Neither calculated nor measured, every value below is a machine-learned model's estimate of what the named method would find. Some random noise has been added.

Note on an interface between Pb and Si(111) containing an extra Cr atom between lattice sites (remark: an idealized interface): segregation energy with ML-r2SCAN is -0.5 eV.
In the ML-r2SCAN description of Mg on the Si sublattice sitting between the Nb film and the Si(110) surface (remark: an idealized interface), the dopant segregation energy is -2.3 eV.
The ML-r2SCAN data give the segregation energy per dopant atom for one Ga atom in place of a host Si atom where amorphous Sc0.9Al0.1O1.5 meets Si(001) (remark: an idealized interface; a learned potential made the glass) as -0.15 eV.
In ML-r2SCAN, the energy of segregation (dopant at the optimal interface site minus dopant in the semiconductor) associated with the Zr_i defect in the interfacial region of Ta5B6/Si(110) (remark: an idealized interface) is -2.2 eV.
For reference, the ML-r2SCAN segregation energy per atom (most stable interface position minus a position inside the semiconductor) for an interstitial Cl atom at the buried interface of amorphous SiO2-covered SiGe3(001) (remark: an idealized interface; a learned potential made the glass) is about -2.7 eV.
Going by ML-r2SCAN, the interfacial segregation energy for the Sb-on-Si substitution located at the Si(111)/MgGa2 boundary (remark: an idealized interface) should be -1.09 eV.
The ML-r2SCAN value of the interface segregation energy (lowest-energy interface site minus semiconductor bulk site) for the Mn_i defect at an interface site in the Al (fcc)/Si(111) stack (remark: an idealized interface) is -2.01 eV.
The ML-r2SCAN number for the interfacial segregation energy of the P-on-Si substitution at the amorphous La0.9Ga0.1O1.5/SiGe(001) interface (remark: an idealized interface; a learned potential made the glass) is about -0.47 eV.
